Estimated by a model fitted to DFT

compound  method  remark  result
P63/mcm Y5Ge3(10-10) on Pm-3m BaNbO3(100)  ML-r2SCAN+rVV10  -  ideal work of separation (W_sep) 2.26 J/m2
P3121 tellurium(10-10) on P4/nmm praseodymium oxyiodide (001)  ML-r2SCAN+rVV10  -  ideal work of separation (W_sep) 0.2 J/m2
R-3m SrSn2As2(0001) on Fd-3m bismuth iridate (110)  ML-r2SCAN+rVV10  -  ideal work of separation (W_sep) 1.35 J/m2
Fm-3m actinium dihydride (111) on P63/mmc magnesium(10-10)  ML-r2SCAN+rVV10  -  ideal work of separation (W_sep) 1.09 J/m2
Fm-3m terbium arsenide (100) on Pm-3m Mg3NF3(100)  ML-r2SCAN+rVV10  this method failed a lab check: work of separation  ideal work of separation (W_sep) 1.17 J/m2
Immm Nb3B4(001) on Fm-3m SrF2(110)  ML-r2SCAN+rVV10  this method failed a lab check: work of separation  ideal work of separation (W_sep) 0.69 J/m2
interface between zinc(0001) and antifluorite-structured lithium oxide (111)  ML-r2SCAN+rVV10  this method failed a lab check: a work of adhesion's change between two substrates  separation work 0.48 J/m2
Pnma chrome carbide (101) on Pnma nickel germanide (101)  ML-r2SCAN+rVV10  -  ideal work of separation (W_sep) 3.5 J/m2
P63/mmc strontium(10-10) on P-3m1 CaZn2As2(0001)  ML-r2SCAN+rVV10  this method failed a lab check: work of separation  ideal work of separation (W_sep) 1.41 J/m2
P-6m2 molybdenum monocarbide (10-10) on Cmcm BaPd(010)  ML-r2SCAN+rVV10  -  ideal work of separation (W_sep) 1.78 J/m2
P6/mmm TaB2(0001) on P-3m1 CaI2(0001)  ML-r2SCAN+rVV10  this method failed a lab check: work of separation  ideal work of separation (W_sep) 0.41 J/m2
Pm-3n V3Sb(111) on P63mc InN(0001)A  ML-r2SCAN+rVV10  this method failed a lab check: work of separation  ideal work of separation (W_sep) 4.16 J/m2
Fm-3m thorium(110) on P63mc cadmium bromide (0001)  ML-r2SCAN+rVV10  this method failed a lab check: work of separation  ideal work of separation (W_sep) 1.35 J/m2
Pm-3m TiRe(110) on P63/mmc titanium monoselenide (10-10)  ML-r2SCAN+rVV10  -  ideal work of separation (W_sep) 3.06 J/m2
P4/mmm TaRu(110) on P4/mbm Nb3Si2(100)  ML-r2SCAN+rVV10  -  ideal work of separation (W_sep) 4.62 J/m2
R-3m molybdenum diboride (10-14) on P63/mmc Mo2GaC(0001)  ML-r2SCAN+rVV10  -  ideal work of separation (W_sep) 4.92 J/m2
Fm-3m copper(111) on Cmcm YGe(010)  ML-r2SCAN+rVV10  -  ideal work of separation (W_sep) 2.64 J/m2
Cmc21 Bi2GeO5(100) on Pmc21 AlInN2(010) [wurtzite (10-10)]  ML-r2SCAN+rVV10  -  ideal work of separation (W_sep) 1.51 J/m2
Pm-3m SrTl(100) on I41/amd tungsten monoboride (112)  ML-r2SCAN+rVV10  -  ideal work of separation (W_sep) 2.2 J/m2
Fm-3m cobalt disilicide (111) on R-3m arsenic(0001)  ML-r2SCAN+rVV10  -  ideal work of separation (W_sep) 1.17 J/m2
Pmn21 tungsten ditelluride (001) on Fm-3m silver(110)  ML-r2SCAN+rVV10  -  ideal work of separation (W_sep) 0.87 J/m2
Pm-3m ThRh3(111) on P-3m1 Mg3Nb6O11(0001)  ML-r2SCAN+rVV10  this method failed a lab check: work of separation  ideal work of separation (W_sep) 2.3 J/m2
Pmmn Ag3Sn(100) on F-43m cadmium sulfide (110)  ML-r2SCAN+rVV10  this method failed a lab check: work of separation  ideal work of separation (W_sep) 0.75 J/m2
interface between molybdenum(110) and fluorite-structured nickel disilicide (110)  ML-r2SCAN+rVV10  this method has passed no lab check, and failed one on pairs that react  separation work 4.35 J/m2